Machine-learning estimates for materials that may not exist

Task: estimate the ML-r2SCAN+rVV10 result for amorphous HfO₂/In₂O₃-doped SnO₂ (7.3 mol% HfO₂ and 4.7 mol% In₂O₃) (remark: a learned potential made the glass).
Answer: dens. 6.81 g/cc

Q: What does ML-r2SCAN+rVV10 give for a-La₂O₃-P₂O₅ (46 mol% P₂O₅, balance La₂O₃) (remark: a learned potential made the glass)?
A: The dens. is 4.84 g/cc.

Task: estimate the ML-r2SCAN+rVV10 result for amorphous Zn47Ge45Sn8 oxide (remark: a learned potential made the glass).
Answer: dens. 5.08 g/cc

Q: What does ML-r2SCAN+rVV10 give for a-TiO₂-SiO₂-Nb₂O₅ (43.5 mol% SiO₂ and 8.7 mol% Nb₂O₅, balance TiO₂) (remark: a learned potential made the glass)?
A: The dens. is 3.20 g/cc.

Q: What does ML-r2SCAN+rVV10 give for amorphous Ga₂O₃-doped MgO (4.7 mol% Ga₂O₃) (remark: a learned potential made the glass)?
A: The dens. is 3.19 g/cc.

Task: estimate the ML-r2SCAN+rVV10 result for amorphous ZrO₂/Sc₂O₃-doped HfO₂ (18.1 mol% ZrO₂ and 6.4 mol% Sc₂O₃) (remark: a learned potential made the glass).
Answer: dens. 8.25 g/cc

Q: What does ML-r2SCAN+rVV10 give for a-In₂O₃-GeO₂-Al₂O₃ (42.5 mol% GeO₂ and 9.4 mol% Al₂O₃, balance In₂O₃) (remark: a learned potential made the glass)?
A: The dens. is 5.86 g/cc.

Task: estimate the ML-r2SCAN+rVV10 result for a-Hf₀.₈₉Sr₀.₁₁O₀.₉₃N₀.₆₄ (remark: a learned potential made the glass).
Answer: dens. 9.27 g/cc